Properties predicted by machine learning for real and hypothetical materials.

Crystal  Symmetry  Theory  Excess of the least direct gap over the band gap by DD-r2SCANH [eV]
Mg5SSe4  R-3, rhombohedral  ML-DD-r²SCANH with spin-orbit coupling  0.412